{"compound": "non-crystalline Si0.53Mg0.39B0.08O0.613N0.638", "method": "ML-r²SCAN+rVV10", "remark": "a learned potential made the glass", "Young's modulus [GPa]": 147}
{"compound": "amorphous Co82Ga7Zr8B3", "method": "ML-DFT (r2SCAN)", "remark": "a learned potential made the glass; the modulus is about 15% above a fully relaxed glass's", "Young's modulus [GPa]": 142}
{"compound": "non-crystalline 61.7SiO2–14.3B2O3–24ZnO (mol%)", "method": "ML-r²SCAN+rVV10", "remark": "a learned potential made the glass", "Young's modulus [GPa]": 52}
{"compound": "non-crystalline 54.7Al2O3–29.1ZrO2–10.3Sc2O3–6Y2O3 (mol%)", "method": "ML-r²SCAN+rVV10", "remark": "a learned potential made the glass", "Young's modulus [GPa]": 143}